Estimates, from a fitted model

ML-estimated band gap [eV]:
Rb9Tb2Tl6Cl27 | 2.32
GaSmBa3O6 | 4.38
SnMgSrO4 | 4.54
Mg0.8Zn1.2SbN3 | 2.17
Pr4Yb4GeSe13 | 1.26
RuSi0.4Ge0.6 | 0.20
Cu3TaS3.89Se0.11 | 2.77
AlTa(MoO4)2 | 1.12
Sn0.84Ge0.16S | 1.28
CdKP | 1.05
Bi2S0.7Se2.3 (R-3m) | 0.36
CaSi0.83Ge0.17O3 | 6.48
Ba2NBr0.95Cl0.05 | 1.93
CaAl0.6Ga0.4H5 | 3.83
Zn0.7S0.4Ga0.3P0.6 | 2.13
In4SbGaS9 | 2.15
FeYSb2O8 | 2.45
LiTa2.88V0.12Bi4O12 | 3.38
LiCr0.25Al0.75O2 | 4.17
Gd2TiCo3Sb6O23 | 2.58
Sn3Zn7K2Se11S3 | 2.03
HfAgGdSe4 | 1.28
Sr2SnSe4 | 1.85
Sr2B10O17 | 10.20